Rough figures, taken from calculations and perturbed at random

| Crystal | Symmetry | Case | Functional | Result |
|---|---|---|---|---|
| monoclinic HfO2 | - | fluorine at an oxygen site paired with an indium atom occupying a hafnium site | approximate HSE06 | transition level above valence band (+1/0) 0.46 eV |
| diamond cubic Si | Fd-3m | Pt replacing a Si atom beside an Al atom occupying a Si site | approximate HSE06 | (0/-1) level measured from the valence band maximum 0.53 eV |
| HfZrO4 | Pc | La replacing a Zr atom paired with a H_i interstitial, an ordered alloy | approximate HSE06 | (+1/0) level measured from the valence band maximum 0.78 eV |